Output of a DFT surrogate (not calculations):

With ML-r2SCAN with HSE06 band edges, we obtain for In on the Pb site (In_Pb) in PbLi2GeS3 (No. 160) (remark: further charges may be stable) a transition level above valence band (0/-1) of 0.6 eV.
With ML-r2SCAN+rVV10 with HSE06 band edges, we obtain for Ni(111) on BaO-ended BaTiO3(001) (cubic perovskite structure) an electron barrier of 1.8 eV.
With ML-r2SCAN+rVV10, we obtain for Zn2Ru2Ba3As4 (No. 164) a plasma frequency of 2.8 eV.
Calculations on the Ba0.5Sr0.5Ti0.5Ge0.5O3/Ba0.5Pb0.5HfO3 heterojunction, strained to CaZr0.75Ti0.25O3 (001) with an ML model of a dielectric-dependent hybrid+SOC (remark: this method failed a lab check) yield a hole barrier from the first layer into the second of -0.5 eV.
Calculations on AsSeS glass (atomic ratio As:Se:S = 14:30:56) with ML-r2SCAN+D3 (remark: a learned potential made the glass) yield an estimated gap without tail states of 2.0 eV.
Calculations on RuZnSr2O6 (No. 148) with ML-HSE06 yield an estimated band gap of 0.3 eV.
With ML-DD-RSH-CAM, we obtain for N on the O site (N_O) in SrGaO4B (No. 37) (remark: further charges may be stable) a transition level above valence band (0/-1) of 5.0 eV.
Calculations on Al2Pd3F12 (No. 14) with ML-r2SCAN yield a mean electron mass of 17 m_e.
With ML-HSE06, we obtain for Cu2Co3RbSiO7 (No. 2) an estimated band gap of 2.9 eV.
With ML-r2SCAN+rVV10, we obtain for Cu6Rh12Sb (No. 148) an energy of formation of 0.0 eV/atom.
Calculations on GeAsTeSe glass (atomic ratio Ge:As:Te:Se = 13:14:13:60) with ML-r2SCAN (remark: a learned potential made the glass) yield a static dielectric constant of 11.
Calculations on the (10-1) face of WBaO4 (No. 14) (from the bulk band edges) with ML-HSE06 yield an ionization energy of 7.5 eV.
Calculations on Ga2CuO4 (No. 62) with ML-r2SCAN yield a mean lattice thermal conductivity with one isotope of each element at 300 K by the Boltzmann equation in r2SCAN of 7 W/(m K).
With ML-r2SCAN, we obtain for BiB2O4Cl (P-1) a hole mass of 2.6 m_e.
Calculations on CdRb2GeSe4 (No. 121) with ML-r2SCAN yield a shear modulus of 13 GPa.
Calculations on the CdSe(0001)/PdGa5 interface with ML-r2SCAN with HSE06 band edges (remark: this method failed a lab check) yield an electron barrier of -0.1 eV.
Calculations on the (110) face of Ni4GaInO8 (No. 15) with ML-RPBE yield an adsorption energy of Cl by RPBE of -0.1 eV.
With ML-r2SCAN with HSE06 band edges, we obtain for N on the Mn site (N_Mn) in MnNBr3 (No. 12) (remark: further charges may be stable) a transition level above valence band (0/-1) of 1.2 eV.
With ML-HSEsol, we obtain for AlMgCd2Si2As5Se (No. 1) an electronic permittivity of 9.
Calculations on P312 SrGeTeO6(0001) on Fm-3m K2Pt(111) with ML-r2SCAN+rVV10 (remark: this method failed a lab check) yield a work of separation of 1.0 J/m².
With ML-r2SCAN, we obtain for the (001) face of BiNaCs2O3 (No. 62) a surface energy of 0.2 J/m2.
Calculations on amorphous Si42Co42P16 with ML-r2SCAN (remark: a learned potential made the glass) yield a density of 5.7 g/cm³.
With ML-r2SCAN, we obtain for CaNb2O11P2 (No. 15) (T = 300 K) an isotopically pure lattice thermal conductivity of 2.8 W/(m K).
With ML-HSE06, we obtain for Mg on the P site (Mg_P) in MgNaP (No. 129) (remark: further charges may be stable) a transition level above valence band (+1/0) of 1.4 eV.